Rough figures, taken from calculations and perturbed at random

approximate HSE06 predicts that C on the Si sublattice directly beside S at a site normally held by C in 4H-SiC (remark: C_Si–S_C can rearrange into a lower defect) has a pair binding energy for a Fermi level at the conduction band's bottom of 2.6 eV.

approximate HSE06 gives substitutional N on the O sublattice next to a vacancy on the O site in rhombohedral perovskite LaAlO3 a binding energy (positive if they attract) (N_O(-1) + v_O(+1) → N_O–v_O(0)) of 0.72 eV.

approximate HSE06 gives the F_O-V_O pair in orthorhombic Si2N2O a pair binding energy (F_O(-1) + v_O(-1) → F_O–v_O(-2)) of 0.09 eV.

approximate HSE06 gives a complex of substitutional Mg on the Hf sublattice and Y substituting for Hf in HfZrO4 in Pc (an ordered alloy) (remark: Mg_Hf–Y_Hf can rearrange into a lower defect) a thermodynamic 0/-1 level above the valence band of 1.26 eV.

approximate HSE06 predicts that the first-neighbour pair formed by an extra F atom between lattice sites and the F interstitial in SiGe, ordered as zinc blende (the real alloy is random) (remark: F_i–F_i(0) can rearrange into a lower defect; F_i can rearrange into a lower defect) has a binding energy, neutral complex from neutral partners of 1.94 eV.

approximate HSE06 predicts that the Hf_Si-V_N complex in β-Si3N4 has a ε(-1/-2) above the valence band maximum of 4.85 eV.

approximate HSE06 gives B on Al's site next to Si on Al's site in wurtzite AlN a binding energy (positive if they attract) (Fermi level at the valence band's top) of -0.15 eV.

approximate HSE06 predicts that the Al_Si-La_Hf pair in zircon-type HfSiO4 (remark: Al_Si–La_Hf can rearrange into a lower defect) has a complex binding energy with E_F at the valence band's top of -0.49 eV.

approximate HSE06 predicts that a single H interstitial immediately neighbouring the C_i defect in diamond has a (+1/0) level measured from the valence band maximum of 0.61 eV.

approximate HSE06 gives the nearest-neighbour configuration of a single C atom replacing O and Cl on the O sublattice in sapphire (Al2O3) (remark: C_O–Cl_O(-1) has rearranged away from the named sites; the host may rearrange around Cl_O(-1)) a binding energy for E_F pinned at the conduction band's bottom of 1.23 eV.

approximate HSE06 predicts that a complex of a Ge_La substitution and substitutional Hf on the La sublattice in hexagonal La2O3 (remark: the host may rearrange around Ge_La–Hf_La(0)) has a defect-pair binding energy for Ge_La(-1) + Hf_La(+1) → Ge_La–Hf_La(0) of 0.78 eV.

approximate HSE06 gives the nearest-neighbour pair of the H interstitial and the O monovacancy in bixbyite In2O3 (remark: the atom fills the vacancy) a defect-pair binding energy for v_O(+1) + H_i(+1) + e⁻ → v_O–H_i(+1) of 0.98 eV.

approximate HSE06 gives Hf on Ge's site next to a vacancy of O in quartz-type GeO2 a transition level above valence band (+2/0) of 3.74 eV.

approximate HSE06 gives Nb on the W site beside a C_S substitution in tungstenite (WS2) in P63/mmc a ε(-1/-2) above the valence band maximum of 1.52 eV.

approximate HSE06 predicts that C on Ga's site next to F on N's site in wurtzite GaN in P63mc (remark: the host may rearrange around C_Ga–F_N(-1); at or just beyond a band edge in HSE06) has a position of the 0/-1 level above the VBM of 3.33 eV.

approximate HSE06 predicts that a Mg atom occupying a Hf site paired with a missing O atom in monoclinic HfO2 (remark: the host may rearrange around Mg_Hf–v_O(+2)) has a binding energy of the +2 complex of 1.34 eV.

approximate HSE06 predicts that a nearest-neighbor pair of a Cu_i interstitial and S in place of one O atom in α-quartz SiO2 in P3221 (remark: S_O–Cu_i(+2) is lower with its parts further apart) has a +2/+1 charge-state transition energy above the VBM of 1.46 eV.

approximate HSE06 gives Hf on In's site next to interstitial F in InGaZnO4 in P2/m (an ordered alloy) (remark: Hf_In–F_i(+2) can rearrange into a lower defect; the host may rearrange around Hf_In–F_i(+1); Hf_In–F_i can rearrange into a lower defect) a transition level above valence band (+2/+1) of 0.44 eV.

approximate HSE06 gives the nearest-neighbour pair of the O-on-F substitution and the F monovacancy in fluorite CaF2 a pair binding energy (O_F(-1) + v_F(+1) → O_F–v_F(0)) of 0.32 eV.

approximate r2SCAN gives In migration by the interstitial mechanism in CdTe in F-43m (zinc-blende, charge +1) a migration barrier (in all three dimensions) of 0.83 eV.

approximate r2SCAN predicts that mobile interstitial Au [-1] in BN (hexagonal) has a migration barrier (within the (0 0 1) plane) of 0.12 eV.

approximate HSE06 predicts that a complex of an Al_Si substitution and Ga replacing a Si atom in silicon has a position of the 0/-1 level above the VBM of 0.83 eV.

approximate HSE06 predicts that Ga_Y bound to a nearest-neighbour Y vacancy, q = -3 in bixbyite Y2O3 has a long-range migration barrier (in all three dimensions) of 2.23 eV.

approximate r2SCAN gives diffusing N interstitials in charge state -1 in zinc-blende AlAs a migration barrier (in all three dimensions) of 1.59 eV.

approximate HSE06 predicts that C on O's site next to Li on Ga's site in β-Ga2O3 in C2/m has a reaction energy gain for C_O(+4) + Li_Ga(-2) → C_O–Li_Ga(+2) of 4.46 eV.

approximate HSE06 predicts that As on B's site in cubic BAs in F-43m has a +1/0 transition level relative to the CBM (downward) of 0.61 eV.

approximate r2SCAN gives He migration by the interstitial mechanism in Ni in Fm-3m (fcc) a kinetic barrier to long-range diffusion (in all three dimensions) of 0.18 eV.

approximate HSE06 gives the N_As-S_As pair in zinc-blende GaAs a binding energy in the neutral charge state of 0 eV.

approximate HSE06 gives an extra H atom between lattice sites with In occupying one Zn site as its nearest neighbour in zinc-blende ZnSe a ε(+2/0) referenced to the valence band edge of 0.98 eV.

approximate HSE06 predicts that a Nb_Zr substitution beside a Mg_Zr substitution in monoclinic ZrO2 has a charge-conserving binding energy for Mg_Zr(-2) + Nb_Zr(0) → Mg_Zr–Nb_Zr(-2) of 0.42 eV.

approximate r2SCAN gives Cu migration by the vacancy mechanism in TaC in Fm-3m (rock-salt, on Ta's site, paired with a vacancy of Ta) a migration enthalpy (in all three dimensions) of 4.17 eV.

approximate r2SCAN predicts that N_Ge–V_Ge pair in the -2 charge state in germanium (unpaired electrons: 1) (remark: The search reached its limit of time before it had tried every likely hop, so a lower path is likelier than usual; r2SCAN's barrier changed by +0.30 eV from the smaller supercell to the larger, so it may not be converged in the cell's size; At the lowest form or the saddle a carrier is only weakly bound, and spreads over much of the supercell) has a kinetic barrier to long-range diffusion (in all three dimensions) of 2.17 eV.